* tetragonal KCaPuGa₃O₁₂ (P-42₁m, tetragonal): ML-r2SCAN+U shifted to the HSE06 gap Vd 12.5
* monoclinic C₇H₆K₃N₃O₄PbS₃ (P2₁/m, monoclinic): ML-r2SCAN+rVV10 shifted to the HSE06 gap Vd 25.2
* orthorhombic CH₅O₃ (P2₁2₁2₁, orthorhombic): ML-r2SCAN+rVV10 shifted to the HSE06 gap Vd 80
* monoclinic Cu₃Mg₃(AsO₄)₄ (P2₁/c, monoclinic): ML-r2SCAN shifted to the HSE06 gap Vd 34.2
* monoclinic CsBa₄Na₄CdAsO₁₆ (P2₁/m, monoclinic): ML-r2SCAN shifted to the HSE06 gap Vd 38.2
* NiSnO3 (R-3c): ML-r2SCAN+U shifted to the HSE06 gap Vd 27.1
* Sb6O13 (P43212): ML-r2SCAN+U shifted to the HSE06 gap Vd 22.6
* Cs13Rb2TeH13 (P-1): ML-r2SCAN+rVV10 shifted to the HSE06 gap Vd 11.8
* Sn2AgF6 (P-1): ML-r2SCAN shifted to the HSE06 gap Vd 12.9
* CaHgGa2Cl8 (R-3): ML-r2SCAN shifted to the HSE06 gap+SOC Vd 22.0
* monoclinic K₂Cr₃H₂F₆ (P2₁/c, monoclinic): ML-r2SCAN+U shifted to the HSE06 gap Vd 35.5
* TlCa(NO2)3 (R3): ML-r2SCAN shifted to the HSE06 gap Vd 23.2